Estimated by a model fitted to DFT

| formula | space group | system | functional | migration barrier [eV] |
|---|---|---|---|---|
| tetragonal tin(II) oxide | P4/nmm, no. 129 | diffusion of interstitial Mg, doubly positive | surrogate hybrid DFT (HSE06) | 0.66 |
| indium monophosphide (InP) | - | diffusion of interstitial Zr, singly positive | ML-estimated hybrid DFT (HSE06) | 1.72 |
| rhombohedral lithium metatantalate | R3c, no. 161 | diffusion of interstitial Ar, net charge 0 | ML-predicted DFT (r2SCAN) | 0.91 |
| zincblende zinc monosulfide | F$\bar{4}$3m, no. 216 | diffusion of interstitial Sb, singly positive | ML-predicted DFT (r2SCAN) | 0.77 |
| bixbyite scandium sesquioxide | Ia$\bar{3}$, no. 206 | diffusion of interstitial Sn, net charge 0 | ML-predicted hybrid DFT (HSE06) | 1.26 |
| zinc monoxide (ZnO) | - | vacancy-assisted diffusion of substitutional Ti on Zn sites, net charge 0 | ML-predicted hybrid DFT (HSE06) | 1.52 |
| Ag | Fm-3m | Cr migration by the vacancy mechanism, fcc, on Ag's site, paired with a vacancy of Ag | surrogate DFT (r2SCAN) | 0.58 |
| germanium (Ge) | - | vacancy-assisted diffusion of substitutional Pd on Ge sites, singly positive | ML-estimated hybrid DFT (HSE06) | 0.92 |
| SiC | F-43m | F migration by the interstitial mechanism, 3C, charge +1 | ML-DFT (r2SCAN) | 2.35 |
| TaN | P-6m2 | Lu migration by the vacancy mechanism, WC-type, on N's site, paired with a vacancy of N | ML-predicted DFT (r2SCAN) | 4.82 |
| corundum aluminum(III) oxide | R$\bar{3}$c, no. 167 | diffusion of interstitial Re, doubly positive | surrogate DFT (r2SCAN) | 3.66 |
| Y2O3 | Ia-3 | Mn migration by the interstitial mechanism, bixbyite, charge +1 | estimated DFT (r2SCAN) | 0.91 |
| tetragonal zirconium(IV) oxide | P4$_{2}$/nmc, no. 137 | diffusion of interstitial Ru, doubly positive | ML-predicted hybrid DFT (HSE06) | 2.69 |
| HfZrO4 | Pc | P migration by the interstitial mechanism, ordered ferroelectric, charge +1 | ML-predicted hybrid DFT (HSE06) | 1.09 |
| magnesium monoxide (MgO) | - | vacancy-assisted diffusion of substitutional Cl on O sites, singly positive | estimated DFT (r2SCAN) | 4.63 |
| LaAlO3 | R-3c | Sc migration by the interstitial mechanism, rhombohedral, charge +3 | surrogate DFT (r2SCAN) | 1.88 |
| ordered zincblende In$_{0.5}$Ga$_{0.5}$As | P$\bar{4}$m2, no. 115 | diffusion of interstitial B, singly negative | surrogate DFT (r2SCAN) | 0.97 |
| elemental silicon (Si) | - | vacancy-assisted diffusion of substitutional Ta on Si sites, singly positive | ML-predicted hybrid DFT (HSE06) | 2.24 |
| BN | P63/mmc | Br migration by the vacancy mechanism, hexagonal, on N's site, paired with a vacancy of N, charge +3 | surrogate DFT (r2SCAN) | 5.32 |
| hexagonal lanthanum sesquioxide | P$\bar{3}$m1, no. 164 | diffusion of interstitial Ag, doubly positive | estimated DFT (r2SCAN) | 1.14 |
| α-quartz silicon(IV) oxide | P3$_{2}$21, no. 154 | diffusion of interstitial C, net charge +4 | ML-DFT (r2SCAN) | 1.31 |
| polar orthorhombic hafnium(IV) oxide | Pca2$_{1}$, no. 29 | vacancy-assisted diffusion of substitutional P on O sites, singly positive | ML-estimated DFT (r2SCAN) | 1.72 |
| wurtzite beryllium monoxide | P6$_{3}$mc, no. 186 | vacancy-assisted diffusion of substitutional I on O sites, singly negative | surrogate DFT (r2SCAN) | 5.55 |
| aluminium arsenide (AlAs) | - | diffusion of interstitial vanadium, doubly positive | ML-estimated DFT (r2SCAN) | 1.61 |
| orthorhombic disilicon dinitride oxide | Cmc2$_{1}$, no. 36 | diffusion of interstitial Mo, net charge 0 | ML-estimated DFT (r2SCAN) | 0.93 |
| α-quartz germanium(IV) oxide | P3$_{1}$21, no. 152 | diffusion of interstitial C, net charge 0 | ML-hybrid DFT (HSE06) | 2.34 |
| orthorhombic nickel monosilicide | Pnma, no. 62 | vacancy-assisted diffusion of substitutional Mn on Si sites | ML-predicted DFT (r2SCAN) | 1.78 |
| anatase titanium(IV) oxide | I4$_{1}$/amd, no. 141 | vacancy-assisted diffusion of substitutional Ca on Ti sites, net charge -6 | ML-predicted DFT (r2SCAN) | 2.16 |
| TiSi2 | Fddd | Ca migration by the vacancy mechanism, C54, on Ti's site, paired with a vacancy of Ti | estimated DFT (r2SCAN) | 4.22 |
| bixbyite diindium trioxide | Ia$\bar{3}$, no. 206 | diffusion of interstitial Ge, net charge +4 | estimated DFT (r2SCAN) | 1.48 |
| platinum (Pt) | - | vacancy-assisted diffusion of substitutional Cl on Pt sites | ML-DFT (r2SCAN) | 0.86 |
| gallium monoarsenide (GaAs) | - | vacancy-assisted diffusion of substitutional C on As sites, doubly positive | ML-DFT (r2SCAN) | 2.32 |